Surrogate-model predictions

Calculations on P63/mmc Sm(0001) on Cmcm TiSi2(021) with ML-r2SCAN+rVV10 yield a work of separation of 3 J/m².

With ML-r2SCAN+rVV10, we obtain for a Pu2C3-type Y₂C₃(100)/monoclinic CoGe(001) junction a work of separation of 3.3 J/m².

With ML-r2SCAN+rVV10, we obtain for I4/mmm SrO2(001) on R-3m Ba2NF(10-14) a work of separation of 0.7 J/m².

With ML-r2SCAN+rVV10, we obtain for a rhombohedral Ba₃W₂O₉(011̄2)/orthorhombic BiInO₃(010) junction a work of separation of 1 J/m².

Calculations on R-3m CuInO2(11-20) on R-3m NaRhO2(0001) with ML-r2SCAN+rVV10 yield a work of separation of 1.2 J/m².

Calculations on a 1T'-MoTe₂(001)/cubic Mg₂Sn(110) junction with ML-r2SCAN+rVV10 (remark: this method failed a lab check: work of separation) yield a work of separation of 0.4 J/m².

With ML-r2SCAN+rVV10, we obtain for Pm-3m TiRe(100) on Fm-3m K2O(111) (remark: this method failed a lab check: work of separation) a work of separation of 0.7 J/m².

With ML-r2SCAN+rVV10, we obtain for a rhombohedral Zr₃O(112̄3)/orthorhombic Ba₃P₄(100) junction (remark: this method failed a lab check: work of separation) a work of separation of 2.5 J/m².

With ML-r2SCAN+rVV10, we obtain for a tetragonal Y₂BiO₂(103)/fcc Rh(110) junction a work of separation of 2.4 J/m².

Calculations on an orthorhombic AuSn₄(010)/cubic SrTe(100) junction with ML-r2SCAN+rVV10 (remark: this method failed a lab check: work of separation) yield a work of separation of 0.5 J/m².

With ML-r2SCAN+rVV10, we obtain for P4/mbm KAlF4(001) on Fd-3m ZnAl2S4(100) a work of separation of 0.2 J/m².

With ML-r2SCAN+rVV10, we obtain for P42/mnm NiF2(100) on R3c BiAlO3(11-20) a work of separation of 1.9 J/m².

With ML-r2SCAN+rVV10, we obtain for a tetragonal CrO₂(110)/cubic LiBr(100) junction (remark: this method failed a lab check: work of separation) a work of separation of 0.7 J/m².

Calculations on P63/mmc Os(10-10) on I4/mmm Ba3In2O6(001) with ML-r2SCAN+rVV10 (remark: this method failed a lab check: work of separation) yield a work of separation of 2 J/m².

With ML-r2SCAN+rVV10, we obtain for a rock-salt KI(110)/orthorhombic antiperovskite Sr₃SiO(100) junction a work of separation of 0.6 J/m².

With ML-r2SCAN+rVV10, we obtain for Im-3m Nb(110) on Fddd RuAl2(111) (remark: this method failed a lab check: work of separation) a work of separation of 3.1 J/m².